crystal; space group; case; functional; result
Pu₃TiBi₁₂ClO₂₇; #1; -; ML-DFT (r2SCAN); direction-averaged phonon thermal conductivity of the isotopically pure crystal at room temperature from the Boltzmann transport equation with r2SCAN 1.10 W/mK
LiSrPO₄ (lithium strontium orthophosphate); #159; absolute temperature 300 K; ML-DFT (r2SCAN); phonon thermal conductivity of the isotopically pure crystal 1.84 W/mK
SrNi₂O₄; #11; absolute temperature 300 K; ML-r2SCAN+U; phonon thermal conductivity of the isotopically pure crystal 7.9 W/mK
CeAs₂O₇; #15; absolute temperature 300 K; ML-DFT (r2SCAN); phonon thermal conductivity of the isotopically pure crystal 3.10 W/mK
Sr₃CaBe₂Cd₆As₈; #10; -; ML-DFT (r2SCAN); direction-averaged phonon thermal conductivity of the isotopically pure crystal at room temperature from the Boltzmann transport equation with r2SCAN 1.67 W/mK
NaLiCaI₄; #62; temperature: 300; ML-r2SCAN+rVV10; direction-averaged phonon thermal conductivity of the isotopically pure crystal at room temperature from the Boltzmann transport equation with r2SCAN 0.58 W/mK
MgSiO₃ (magnesium metasilicate); #2; -; ML-DFT (r2SCAN); direction-averaged phonon thermal conductivity of the isotopically pure crystal at room temperature from the Boltzmann transport equation with r2SCAN 7.5 W/mK
Ca₄Gd₄Sc₂BiSbO₁₆; #1; absolute temperature 300 K; ML-DFT (r2SCAN); phonon thermal conductivity of the isotopically pure crystal 1.94 W/mK
BaSn2S3; C2/c; at 300 K; ML-r2SCAN+rVV10; phonon thermal conductivity of the isotopically pure crystal 0.89 W/mK
Sr₆SnO₈; #225; absolute temperature 300 K; ML-DFT (r2SCAN); phonon thermal conductivity of the isotopically pure crystal 5.2 W/mK
BaMn₃S₄; #205; -; ML-r2SCAN+D4; direction-averaged phonon thermal conductivity of the isotopically pure crystal at room temperature from the Boltzmann transport equation with r2SCAN 1.55 W/mK
Na₂Mg₄HgPbF₁₄; #5; -; ML-DFT (r2SCAN); direction-averaged phonon thermal conductivity of the isotopically pure crystal at room temperature from the Boltzmann transport equation with r2SCAN 1.44 W/mK
In₂RuO₅; #165; absolute temperature 300 K; ML-DFT (r2SCAN); phonon thermal conductivity of the isotopically pure crystal 9.0 W/mK
Ce3ZnGa3Se2S7; Pmn21; at 300 K; ML-r2SCAN+rVV10; phonon thermal conductivity of the isotopically pure crystal 1.66 W/mK
RaSi₆N₈; #44; temperature: 300; ML-r2SCAN+rVV10; direction-averaged phonon thermal conductivity of the isotopically pure crystal at room temperature from the Boltzmann transport equation with r2SCAN 26.8 W/mK
Mg₅Zn₅Te₄Se₆; #1; -; ML-r2SCAN+rVV10; direction-averaged phonon thermal conductivity of the isotopically pure crystal at room temperature from the Boltzmann transport equation with r2SCAN 8.1 W/mK